Rough figures, taken from calculations and perturbed at random

Task: estimate the approximate r2SCAN result for Na diffusing interstitially in monoclinic HfO2 (P21/c) (monoclinic, +1 charge state).
Answer: migration barrier (within the (-1 0 2) plane) 2.9 eV

Task: estimate the approximate HSE06 result for a pair made of F replacing O and N replacing O in α-Al2O3.
Answer: binding energy (positive if they attract) (F_O(+1) + N_O(+1) → F_O–N_O(+2)) 0.47 eV